* orthorhombic ordered LaAl2.5Ga0.5GeAu [No. 63], (130) slab: ML-DFT (r2SCAN) adsorption energy of S by r2SCAN -2.08 eV
* orthorhombic Ti6RhPd5 [No. 71]: ML-DFT (r2SCAN) estimated band gap 0.00 eV
* rhombohedral BaIn3Zn3 [No. 166]: ML-DFT (r2SCAN) formation energy -0.24 eV per atom
* tetragonal TlIn4Cl5 [No. 87]: ML-r2SCAN and r2SCAN+rVV10 electronic permittivity 5.41
* rhombohedral CaMg(CO3)2 [No. 148], Sc_{Ca} center: ML-r2SCAN with HSE06 band edges (remark: further charges may be stable) transition level above valence band (0/-1) 5.99 eV
* Li in Co at 550 K: ML-DFT (r2SCAN) free energy of segregation to grain boundaries -0.24 eV
* melt-quenched amorphous aluminum scandium oxynitride (Sc/(Al+Sc) = 0.19, N/(N+O) = 0.08): ML-r2SCAN+rVV10 (remark: a learned potential made the glass) density 3.26 g/cm³
* InGaSb (In content 31.25%)/AlGaSb (Al content 43.75%) interface (substrate: InP(001)): ML-HSE06+SOC (remark: this method failed a lab check) electron barrier from the first layer into the second 0.21 eV
* crystalline Ru3Ir electrode on a-Al2O3, with 7 O/nm² at the interface: ML-DFT (r2SCAN) (remark: a learned potential made the glass; this method failed a lab check) effective work function 6.25 eV
* monolayer WSi2N4 on Ni(100): ML-r2SCAN+rVV10 with HSE06 band edges (remark: this method failed a lab check) electron barrier 0.42 eV
* MoN-terminated MoN (11−20) (δ-MoN structure) covered by Ir (111): ML-r2SCAN+rVV10 (remark: this method failed a lab check) work of separation 4.17 J/m²
* trigonal Pt4Hf3S14 [No. 147]: ML-r2SCAN+rVV10, quasi-harmonic to first order mean linear thermal expansion at 300 K by r2SCAN 8.3 10⁻⁶/K
* orthorhombic Y2Pd2Si3 [No. 63]: ML-DFT (r2SCAN) formation energy -0.94 eV per atom
* cubic LiZn (111)/rhombohedral GeSb2Te4 (0001) Schottky contact: ML-r2SCAN+rVV10 with HSE06 band edges (remark: this method failed a lab check) electron barrier -0.20 eV
* monoclinic Al23Ge6MoO48 [No. 6], (21-3) slab: ML-r2SCAN+U ionization potential 5.67 eV
* amorphous Ni84Al16 oxynitride with 65% N: ML-DFT (r2SCAN) (remark: a learned potential made the glass) static dielectric constant 15.0